Output of a DFT surrogate for real and hypothetical materials (not simulated directly):

According to ML-r2SCAN, rhombohedral TlIn3Ga9Sb8Pd3 (R3, #146) has a shear modulus G of 26.5 GPa.

At the ML-r2SCAN+rVV10 with HSE06 band edges level, Pm-3m YZn(100) on P41212 SiO2(001) (remark: this method failed a lab check) shows an electron injection barrier of 2.28 eV.

At the ML-r2SCAN with HSE06 band edges level, N on O's site in YScO3 (Pnma) (remark: further charges may be stable) shows an acceptor ionization energy (1−/0) of 2.11 eV.

At the ML-r2SCAN level, the (22-1) monoclinic TlSmW2O8 surface (Cm, #8) shows a surface formation energy of 0.62 J/m2.

According to ML-HSE06 with spin–orbit coupling, GaAs/AlAs0.5625Sb0.4375 on InP(001) (remark: this method failed a lab check) has a valence-band offset (GaAs minus AlAs0.5625Sb0.4375) of 0.27 eV.

According to ML-HSE06, orthorhombic Cs3GaP2 (Ibam, #72) has a formation enthalpy of -0.44 eV per atom.

According to ML-r2SCAN+rVV10, LuPt2CdFe2 (I-42d) has a compression modulus of 143 GPa.

At the ML-r2SCAN+rVV10 level, a Cu(111)/Al-ended AlB2(10−14) stack (remark: this method failed a lab check) shows a work of separation W_sep of 2.78 J/m2.

According to ML-r2SCAN+rVV10, the Ag(110)–GaSe monolayer interface has a work of separation without relaxation of 0.53 J/m2.

According to ML-r2SCAN+rVV10, amorphous Si0.37Ti0.32Al0.18Zn0.13O1.78 (remark: a learned potential made the glass) has a density of 3.16 g/cm3.

At the ML-r2SCAN level, KCs3(SeO3)2 (P-3) shows an average electron effective mass of 1.51 m_0.

According to ML-r2SCAN, the (100) monoclinic Al2ZnSiS2Se2 surface (C2, #5) has an ionisation energy of 5.37 eV.

According to ML-HSE06, the (100) triclinic Sc3Ag4BiSe8 surface (P-1, #2) (from the bulk band edges) has an ionisation energy of 5.40 eV.

According to ML-r2SCAN, a GaZr electrode on amorphous HfO2 (remark: a learned potential made the glass) has an ideal work of separation with unrelaxed surfaces of 2.29 J/m2.

At the ML-r2SCAN level, orthorhombic Y2FeSiTeSe (Cmcm, #63) shows an electrical resistivity at 300 K of 89 uOhm cm.

According to ML-r2SCAN, orthorhombic Ca5Cr3Si12NiPd6 (Pnma, #62) has a compression modulus of 106 GPa.

At the ML-r2SCAN+U level, Co8SbO4(CO4)3F4 (P1) shows a compression modulus of 108 GPa.

At the ML-r2SCAN+rVV10 level, hexagonal CsTbO2 (P63/mmc, #194) (remark: without LO-TO splitting) shows a highest phonon wavenumber at q = 0 (without LO–TO splitting) of 492 cm⁻¹.

According to ML-HSE06, monoclinic Gd4Nb3VO16 (C2/c, #15) has a high-frequency dielectric constant of 4.32.

At the ML-r2SCAN+rVV10 level, tetragonal Cs2Cd5SnSe8 (P-42m, #111) shows a predicted band gap of 1.17 eV.

At the ML-r2SCAN level, tetragonal Ni2GaRh (P4/mmm, #123) shows a compression modulus of 206 GPa.

At the ML-r2SCAN+rVV10 level, Pca21 CoAsS(010) on I-4 Ti3Ge(110), fit 4 (remark: this method failed a lab check) shows a work of separation W_sep of 3.02 J/m2.

At the ML-r2SCAN+rVV10 with HSE06 band edges level, Im-3m Nb(110) on Pm-3m KZnF3(100) (remark: this method failed a lab check) shows an electron injection barrier of 1.93 eV.

According to ML-RPBE, the (110) cubic Ge2P surface (Fm-3m, #225) has an OH adsorption energy (RPBE) of -0.27 eV.

According to ML-r2SCAN, cubic HfNb2Ir (F-43m, #216) has a compression modulus of 205 GPa.

At the ML-r2SCAN level, amorphous Lu57Fe43 oxide (remark: a learned potential made the glass) shows a static relative permittivity of 15.7.

At the ML-r2SCAN level, tetragonal GaCu2Zn9 (I41/amd, #141) shows a ħω_p of 5.47 eV.

According to ML-r2SCAN, the (11-20) trigonal NiZrTe2 surface (P-3m1, #164) has a vacuum work function of 4.31 eV.

At the ML-r2SCAN, without spin-orbit coupling, over all directions level, ScInTe3 (Cmc21) shows an average electron effective mass of 0.66 m_0.

At the ML-PBEsol level, tetragonal PbNb2O2 (I4/mmm, #139) shows a compression modulus of 143 GPa.

According to ML-r2SCAN, the (103) tetragonal AuGe2Te2 surface (I4/mmm, #139) has a vacuum work function of 4.63 eV.

At the ML-r2SCAN+rVV10 level, a-Al24.7Ti12.7O62.5 (remark: a learned potential made the glass) shows an E-modulus of 149 GPa.